# Learned estimates of DFT results (not first-principles results)

ML-DFT (r2SCAN) predicts that BaLa$_2$SO$_7$ [P2$_1$/c] has a shear modulus of 41.8 GPa.

ML-r2SCAN+U+rVV10 gives Al$_2$InAg$_3$Cl$_{12}$ [P$\bar{3}$1m] a shear modulus of 9.1 GPa.

ML-DFT (r2SCAN) predicts that LiTi3Mn2 [P4/mmm] has a shear modulus of 43.1 GPa.

ML-DFT (r2SCAN) gives NaAlB14 [Imma] a shear modulus of 180 GPa.

ML-DFT (r2SCAN) gives Mg$_5$AsO$_6$ [P4/mmm] a shear modulus of 95 GPa.

ML-DFT (r2SCAN) predicts that VAsTe [Immm] has a shear modulus of 53 GPa.

ML-DFT (r2SCAN) predicts that La$_4$MnCo$_3$S$_{12}$ [P2$_1$] has a shear modulus of 33.6 GPa.

ML-r2SCAN+rVV10 gives SbAsF$_6$ [Pm] a shear modulus of 8.2 GPa.

ML-DFT (PBEsol) predicts that Hf$_2$C [P6$_3$mc] has a shear modulus of 72 GPa.

ML-r2SCAN+U predicts that Ca$_3$V$_4$Ni$_{27}$O$_{40}$ [P$\bar{1}$] has a shear modulus of 86 GPa.

ML-DFT (r2SCAN) gives Na6PoPdAu4 [P42/mnm] a shear modulus of 15.3 GPa.

ML-DFT (r2SCAN) gives Sc$_6$RhIn$_3$ [P2$_1$/m] a shear modulus of 35.5 GPa.